Estimated by a model fitted to DFT

| compound | space group | system | functional | remark | result |
|---|---|---|---|---|---|
| 4H-carborundum | - | defect pair of Ga at the C position and B at the Si position (GaC–BSi) | estimated HSE06 | shallow levels aren't counted | transition level below conduction band (+1/0) 2.43 eV |
| HfO2 | Pca21 | interstitial H next to interstitial K | ML-HSE06 | - | binding energy (positive if they attract) (H_i(-1) + K_i(+1) → H_i–K_i(0)) 0.49 eV |